compound; space group; method; magnitude of d_h [pC/N]
MgV2Rh3Sb3; Cc; ML-r2SCAN meta-GGA; 0.63
SrCd2Se3; Imm2; ML-r²SCAN+rVV10 and r²SCAN; 0.52
Dy7YO12; I212121; ML-r²SCAN and HSE06; 0.04
Ag2BeSiS4; Pmn21; ML-r2SCAN meta-GGA; 0.56
gadolinium stannate; P1; ML-r²SCAN and HSE06; 2.55
Zn3Te2Se; Cc; ML-r²SCAN+rVV10 and r²SCAN; 0.17
Sb2O(SeO4)2; P41212; ML-r2SCAN meta-GGA; 0.06
Sr4ZnCoSi4O14; I-4; ML-r²SCAN+U and HSE06; 0.06